Surrogate-model predictions for materials that may not exist:

ML-DFT-r2SCAN run on PtSb/Si(110) interface finished: interface energy = -0.02 J/m²
ML-r2SCAN+U run on tetragonal Gd₂O(SeO₄) [I4₁/amd] finished: energy of formation = -2.77 eV per atom
ML-DFT-r2SCAN run on tetragonal LaRhNbSn₂ [P4/nmm] finished: plasma frequency = 3.04 eV
ML-DFT-r2SCAN run on orthorhombic ruthenium monosilicide [Cmcm], neutral Ru vacancy, Ru-rich finished: defect formation energy = 1.88 eV
ML-r2SCAN+rVV10 run on non-crystalline Ta–Zn–Mg–O (27.2 at.% Ta, 1.2 at.% Zn, 1.2 at.% Mg and 70.4 at.% O) (remark: a learned potential made the glass) finished: density = 7.42 g/cm³
an ML model of the study of adsorption in HSE06 (starting from r2SCAN's structures) run on BeAlAsS [Pca21], (010) surface finished: adsorption energy of S by HSE06 = 0.67 eV
ML-r2SCAN+rVV10 run on La2ZnTiO6 [P21/c] finished: hole mass = 1.64 m_e
an ML model of a learned potential run on amorphous Sb52Y36Al12 oxide finished: density = 4.68 g/cm³
ML-r2SCAN+rVV10 run on interface between Al₃Sc(111) and NaTaO₃(010) (orthorhombic perovskite structure) (remark: this method failed a lab check) finished: work of separation = 0.71 J/m²
ML-r2SCAN+rVV10 with HSE06 band edges run on interface between Cu(001) and SnO₂(100) (rutile structure) finished: electron barrier = -0.35 eV
ML-r2SCAN with HSE06 band edges run on orthorhombic Sc₃AlVO₉ [Cmcm], Ga atom occupying an Al lattice site, in the growth that favours it most (remark: further charges may be stable) finished: formation energy with Fermi level in mid gap = 0.27 eV
an ML model of a dielectric-dependent hybrid + SOC run on β-Al₀.₅In₀.₂₅Ga₁.₂₅O₃/β-AlGa₀.₅In₀.₅O₃ on a (2̄01) β-Ga₂O₃ substrate (remark: this method failed a lab check) finished: electron barrier from the first layer into the second = 0.03 eV
ML-DFT-r2SCAN run on YSi on CdZnTe2(110) finished: interface energy = -0.23 J/m²
ML-DFT-HSE06 run on tetragonal SrFeMgP [P4/nmm] finished: estimated band gap = 0.00 eV
ML-r2SCAN+rVV10 run on CuScSnS3 [Pnma], neutral Sn vacancy, Sn-rich finished: defect formation energy = 1.28 eV
ML-DFT-r2SCAN run on trigonal ordered Be₃As₀.₅P₁.₅ [P3̄m1] finished: estimated band gap = 0.54 eV
ML-r2SCAN with HSE06's shift run on a-HfNaZn (atomic ratio Hf:Na:Zn = 66:27:7) (remark: a learned potential made the glass; this method failed a lab check) finished: estimated Tauc gap = 2.23 eV
ML-DFT-r2SCAN run on cubic Y₄RhH₁₂ [Im3̄m] finished: energy of formation = -0.63 eV per atom
ML-r2SCAN+rVV10 run on orthorhombic SmAgTe₂ [Pnma], (001) face (remark: 4f levels left out) finished: ionization potential = 5.52 eV
ML-r2SCAN+rVV10 run on trigonal Cr₂GeO₈ [P3̄m1] finished: estimated band gap = 2.24 eV
ML-DFT-r2SCAN run on monoclinic Ba₃SrPt₄Se₂S₆ [Cm] finished: shear modulus = 19.4 GPa
ML-r2SCAN+D4 run on triclinic LaVGa₂O₇ [P1̄] finished: mean lattice thermal conductivity with one isotope of each element at 300 K by the Boltzmann equation in r2SCAN = 2.32 W/(m K)
ML-DFT-r2SCAN run on tetragonal Ca₇In₂O₁₀ [P4mm] finished: mean electron mass = 0.43 electron masses
ML-DFT-r2SCAN run on monoclinic Ca₂MgTeO₆ [P2₁/c] finished: static permittivity = 12.5